ML-r2SCAN shifted to the HSE06 gap gives Lu$_2$W$_3$O$_{12}$ (No. 167) a limiting efficiency of a 0.5-micrometre-thick solar cell based on the direct absorption spectrum of 0.0 %.

ML-r²SCAN predicts that Au2Cu3Bi4Ga (P-4m2) has an ε$_2$ at 0.5 eV excluding the intraband (Drude) term of 95.

ML-r²SCAN predicts that SrZr2Zn3Pt4 (P4/mmm) has a minimum plasma frequency of 2.43 eV.

ML-r2SCAN+U and HSE06 gives AlSb$_3$(PO$_4$)$_6$ (No. 146) a highest figure of merit for piezoelectric energy harvesting of 0.14 GPa.

ML-r2SCAN shifted to the HSE06 gap with spin–orbit coupling predicts that Hf$_2$ZrTi$_3$Pb$_6$O$_{18}$ (No. 14) has a limiting efficiency of a 0.5-micrometre-thick solar cell based on the direct absorption spectrum of 1.2 %.

ML-r²SCAN predicts that Y$_4$PdZn$_3$ (No. 25) has an elastic tensor component C$_{11}$ of 83 GPa.

ML-r²SCAN predicts that LaMn$_3$AlN$_4$ (No. 84) has an energy change from FM to the most stable non-FM ordering of -381 meV per magnetic atom.

ML-r²SCAN gives Ba$_2$MgGa$_4$As$_2$Au$_8$ (No. 65) a minimum unscreened plasma energy over polarizations of 3.12 eV.

ML-r²SCAN gives Te$_6$RuIn$_2$ (No. 189) a bare conduction-electron plasma energy E$_p$ of 1.92 eV.

ML-r²SCAN predicts that La$_2$BaMnO$_6$ (No. 148) has an energy change from FM to the most stable non-FM ordering of -3 meV per magnetic atom.

ML-r2SCAN+U predicts that a NiPdF$_6$(0001) slab (No. 148) has a filled surface-state position with respect to the VB maximum of 1.07 eV.

ML-r²SCAN gives LaAg$_2$BiO$_2$Se$_2$ (No. 99) a frequency of the highest polar LO mode of 480 cm^-1.